Neural-network predictions for known or invented materials

LiCaAs in F-43m, Mg_Li, in the growth that favours it most; ML-r2SCAN with HSE06 band edges (remark: further charges may be stable); energy of defect formation with the Fermi level at the gap centre: -0.05 eV
Ac2MgGeO6 in R32, interstitial Ru; an ML model of the study of a defect (r2SCAN, against HSE06's band edges) (remark: further charges may be stable); formation energy of the defect with the Fermi level at mid-gap, under growth conditions that favour it: 6.21 eV
Ba2AlTaO6 in P-3m1, interstitial H; an ML model of the study of a defect (r2SCAN, against HSE06's band edges, with one trapped carrier's self-interaction removed) (remark: further charges may be stable); formation energy of the defect with the Fermi level at mid-gap, under growth conditions that favour it: 0.94 eV
germanium monotelluride in R3m, As_Te, in the growth that favours it most; ML-r2SCAN+rVV10 with HSE06 band edges (remark: further charges may be stable); energy of defect formation with the Fermi level at the gap centre: 0.01 eV
SrLaSbTe in R3m, interstitial O, in the growth that favours it most; ML-r2SCAN+rVV10 with HSE06 band edges (remark: further charges may be stable); energy of defect formation with the Fermi level at the gap centre: 1.73 eV
HgZn2Se3 in Cc, Li_Zn, in the growth that favours it most; ML-r2SCAN+rVV10 with HSE06 band edges (remark: further charges may be stable); energy of defect formation with the Fermi level at the gap centre: 0.18 eV
Sr3Te2O9 in C2/c, N_Te, in the growth that favours it most; ML-r2SCAN with HSE06 band edges (remark: further charges may be stable); energy of defect formation with the Fermi level at the gap centre: 5.26 eV
C8H9NO6 in Pc, Zn_i; an ML model of the study of a defect (r2SCAN, against HSE06's band edges) (remark: further charges may be stable); formation energy of the defect with the Fermi level at mid-gap, under growth conditions that favour it: 2.88 eV
CaMg(PO4)F in C2/c, V_P, in the growth that favours it most; ML-r2SCAN with HSE06 band edges (remark: further charges may be stable); energy of defect formation with the Fermi level at the gap centre: 5.63 eV
Ca8Zr15Cu7B2O48 in P2_1, Er_Ca, in the growth that favours it most; ML-r2SCAN with HSE06 band edges (remark: further charges may be stable); energy of defect formation with the Fermi level at the gap centre: -0.11 eV
strontium orthostannate in Cmce, H_i, in the growth that favours it most; ML-r2SCAN with HSE06 band edges (remark: further charges may be stable); energy of defect formation with the Fermi level at the gap centre: 0.36 eV
Sc3InSe6 in R3m, Be on Se's site; an ML model of the study of a defect (r2SCAN+rVV10, against HSE06's band edges) (remark: further charges may be stable); formation energy of the defect with the Fermi level at mid-gap, under growth conditions that favour it: 2.49 eV